# Output of a DFT surrogate for possibly hypothetical materials (not first-principles results)

Calculations on SrAl2O4 (strontium monoaluminate) (Fd-3m) with ML-r2SCAN meta-GGA yield a high-frequency dielectric constant ε∞ of 3.2. With ML-r2SCAN meta-GGA, we obtain for AgGaO4Si (R3c) a high-frequency dielectric constant ε∞ of 2.6. With ML-HSE06 hybrid DFT, we obtain for BaCaO7PbTe (Pmm2) a high-frequency dielectric constant ε∞ of 3.7. With ML-r2SCAN meta-GGA, we obtain for Mg3Ga2H3O4F (P2/m) a high-frequency dielectric constant ε∞ (r2SCAN) of 2.9.